formula  space group  case  functional  result
trigonal Cu4Pu2O9  P-3c1  at 300 kelvin  ML-r2SCAN+U  lattice thermal conductivity κl in the absence of isotopic disorder 2.96 W/mK
orthorhombic CuGa3O6  Ama2  at 300 kelvin  ML-r2SCAN+U  lattice thermal conductivity κl in the absence of isotopic disorder 9.5 W/mK
rhombohedral TlCoHfTe3  R-3m  -  ML-r2SCAN+rVV10  direction-averaged phonon thermal conductivity of the isotopically pure crystal at room temperature from the Boltzmann transport equation with r2SCAN 0.92 W/mK
tetragonal TlGa2FeO6  I41/amd  -  ML-r2SCAN+rVV10  direction-averaged phonon thermal conductivity of the isotopically pure crystal at room temperature from the Boltzmann transport equation with r2SCAN 5.5 W/mK
monoclinic PbRu2O6  C2/m  -  ML-r2SCAN meta-GGA  direction-averaged phonon thermal conductivity of the isotopically pure crystal at room temperature from the Boltzmann transport equation with r2SCAN 6.4 W/mK
tetragonal LuZnAsO  P4/nmm  -  ML-r2SCAN+rVV10  direction-averaged phonon thermal conductivity of the isotopically pure crystal at room temperature from the Boltzmann transport equation with r2SCAN 5.2 W/mK
trigonal Mg2ZrSe4  P-3m1  at 300 kelvin  ML-r2SCAN+rVV10  lattice thermal conductivity κl in the absence of isotopic disorder 3.8 W/mK
Mg2ZnSe2S  Cmc21  -  ML-r2SCAN+rVV10  direction-averaged phonon thermal conductivity of the isotopically pure crystal at room temperature from the Boltzmann transport equation with r2SCAN 10.9 W/mK
monoclinic C5H5CuIN3O2  P21/c  temperature: 300  ML-r2SCAN+rVV10  direction-averaged phonon thermal conductivity of the isotopically pure crystal at room temperature from the Boltzmann transport equation with r2SCAN 1.19 W/mK
monoclinic NiCl6F2  C2/m  at 300 kelvin  ML-r2SCAN+U  lattice thermal conductivity κl in the absence of isotopic disorder 1.10 W/mK
BaMg2BiSb  P3m1  temperature: 300  ML-r2SCAN+rVV10  direction-averaged phonon thermal conductivity of the isotopically pure crystal at room temperature from the Boltzmann transport equation with r2SCAN 5.3 W/mK
tetragonal Mg2ZnO3  P4/n  at 300 kelvin  ML-r2SCAN+U  lattice thermal conductivity κl in the absence of isotopic disorder 19.5 W/mK
HfZrSeO6  P321  at 300 K  ML-r2SCAN meta-GGA  lattice thermal conductivity κl in the absence of isotopic disorder 2.29 W/mK
SrMgF4  Cmc21  at 300 K  ML-r2SCAN meta-GGA  lattice thermal conductivity κl in the absence of isotopic disorder 1.61 W/mK
orthorhombic La2Cr2W3O18  Iba2  at 300 kelvin  ML-r2SCAN meta-GGA  lattice thermal conductivity κl in the absence of isotopic disorder 0.84 W/mK
hexagonal YSc2In3Se6  P63/mcm  -  ML-r2SCAN meta-GGA  direction-averaged phonon thermal conductivity of the isotopically pure crystal at room temperature from the Boltzmann transport equation with r2SCAN 0.73 W/mK